Surrogate-model predictions

We ran ML-estimated r2SCAN+rVV10 on tetragonal Th2N2Te (103)/tetragonal AlInAs2 (112) [zincblende (110)] and found that its work of separation W_sep is 0.78 J/m². We ran ML-estimated r2SCAN+rVV10 on hexagonal Zr3Al3C5 (0001)/orthorhombic PtF4 (100) (remark: this method failed a lab check: work of separation) and found that its work of separation W_sep is 4.21 J/m². We ran ML-estimated r2SCAN+rVV10 on NaTl-type LiGa (110)/chalcopyrite AgGaTe2 (101) (remark: this method failed a lab check: work of separation) and found that its work of separation W_sep is 1.11 J/m². We ran ML-estimated r2SCAN+rVV10 on Zr-terminated CaZrO3 (010) covered by Cu (111) (remark: this method failed a lab check: a work of adhesion's change between two substrates) and found that its work of separation W_sep is 1.28 J/m². We ran ML-estimated r2SCAN+rVV10 on cubic InAs (110)/tetragonal ZrO2 (100) and found that its work of separation W_sep is 0.73 J/m². We ran ML-estimated r2SCAN+rVV10 on orthorhombic Zr3AlN (021)/anti-ThCr2Si2-type Gd2BiO2 (103) and found that its work of separation W_sep is 2.33 J/m². We ran ML-estimated r2SCAN+rVV10 on hexagonal Hf3Al3C5 (0001)/tetragonal AgGaS2 (101) (remark: this method failed a lab check: work of separation) and found that its work of separation W_sep is 2.19 J/m². When tetragonal CoPt (001)/hexagonal NbB2 (0001) is calculated with ML-estimated r2SCAN+rVV10, the work of separation W_sep is 5.79 J/m². When InSe (0001) [P-6m2]/orthorhombic BaCu2Se2 (101) is calculated with ML-estimated r2SCAN+rVV10, the work of separation W_sep is 0.25 J/m². When tetragonal BiOI (001)/trigonal CaCd2Sb2 (0001) is calculated with ML-estimated r2SCAN+rVV10, the work of separation W_sep is 0.31 J/m². When Mg-terminated KMgF3 (001) covered by Tl (0001) is calculated with ML-estimated r2SCAN+rVV10 (remark: this method failed a lab check: a work of adhesion's change between two substrates), the work of separation W_sep is 0.33 J/m². We ran ML-estimated r2SCAN+rVV10 on cubic FeRh (110)/defect chalcopyrite ZnIn2Te4 (001) (remark: this method failed a lab check: work of separation) and found that its work of separation W_sep is 1.69 J/m². When orthorhombic BaH2 (100)/orthorhombic Ag3PS4 (010) is calculated with ML-estimated r2SCAN+rVV10, the work of separation W_sep is 0.91 J/m². We ran ML-estimated r2SCAN+rVV10 on P4/nmm CuMnAs(001) on I4/m Hf5Te4(110) and found that its work of separation W_sep is 1.76 J/m². We ran ML-estimated r2SCAN+rVV10 on bcc Nb (110)/monoclinic PbTi3O7 (100) (remark: this method failed a lab check: work of separation) and found that its work of separation W_sep is 1.99 J/m². When hexagonal SrPd5 (0001)/trirutile ZnSb2O6 (101) is calculated with ML-estimated r2SCAN+rVV10 (remark: this method failed a lab check: work of separation), the work of separation W_sep is 1.74 J/m².